Estimated by a model fitted to DFT

[surrogate r2SCAN] litharge-type SnO, Co on interstitial sites, q = +2: migration barrier = 0.56 eV
[ML-predicted r2SCAN] bixbyite Sc2O3, +2 state of interstitially diffusing Ge: migration energy = 1.69 eV
[ML-r2SCAN] quartz-type GeO2, W_i in charge state 0: migration barrier = 1.54 eV
[surrogate r2SCAN] rhombohedral LaAlO3, Ta_int in charge state +1: activation energy for migration = 1.59 eV
[ML-predicted r2SCAN] zinc-blende ZnTe, vacancy-mediated C_Te (V_Te partner) carrying total charge +2: rate-limiting migration barrier = 1.64 eV
[ML-estimated r2SCAN] YOF, Ba on the Y site paired with a Y vacancy [-4], rhombohedral: migration enthalpy = 3 eV
[surrogate r2SCAN] GaP (F-43m), Mn atom at an interstitial site with charge +3, zinc-blende: migration enthalpy = 1.19 eV
[ML-HSE06] zinc-blende BAs, interstitial Hf atoms [+4]: energy barrier for diffusion (excluding formation) = 2.83 eV
[ML-r2SCAN] TaN, Ta-site Sc with an adjacent Ta vacancy, WC-type: migration barrier = 3.69 eV
[estimated r2SCAN] cubic BN, interstitial Co atoms [0]: migration barrier = 0.88 eV
[surrogate r2SCAN] CoSi2, Co-site B with an adjacent Co vacancy, fluorite-type: hopping barrier for long-range diffusion = 2.76 eV
[surrogate r2SCAN] LiTaO3 (R3c), migration of interstitial Co, rhombohedral, charge +3: hopping barrier for long-range diffusion = 2.48 eV
[ML-estimated HSE06] SnO2 (P42/mnm), Te migration by the vacancy mechanism, rutile, on O's site, paired with a vacancy of O, charge +2: migration barrier = 2.7 eV
[surrogate r2SCAN] ZnSe (F-43m), migration of interstitial arsenic, zinc-blende, charge 0: hopping barrier for long-range diffusion = 0.5 eV
[ML-predicted HSE06] SiGe, ordered as zinc blende (the real alloy is random), interstitially diffusing Se in charge state +2: migration barrier = 1.53 eV
[ML-predicted HSE06] ZrO2 (P21/c), 0 state of interstitial Te atoms, monoclinic: energy barrier for diffusion (excluding formation) = 1.94 eV
[ML-r2SCAN] CdTe (F-43m), substitutional O on the Te sublattice diffusing with a Te vacancy in charge state 0, zinc-blende: hopping barrier for long-range diffusion = 1.68 eV
[surrogate r2SCAN] GaSb, Ga-site W with an adjacent Ga vacancy [+2], zinc-blende: migration barrier = 1.86 eV
[ML-estimated r2SCAN] NiSi, substitutional Al on the Si sublattice diffusing with a Si vacancy, orthorhombic: diffusion barrier = 1.7 eV
[surrogate r2SCAN] SiC (P63mc), Y hopping via vacancies, 4H, on Si's site, paired with a vacancy of Si, charge -2: energy barrier for diffusion (excluding formation) = 3.6 eV
[ML-predicted r2SCAN] ZrN, In(Zr) diffusing via V(Zr), rock-salt: migration barrier = 3.99 eV
[ML-r2SCAN] SiO2 (P3221), substitutional P on the O sublattice diffusing with a O vacancy with charge -1, α-quartz: migration barrier = 4.74 eV
[ML-estimated HSE06] wurtzite AlN, 0 state of interstitially diffusing Ti: migration barrier = 2.19 eV
[surrogate HSE06] HfSiO4 (I41/amd), Fe(i)(+4), zircon-type: migration barrier = 0.85 eV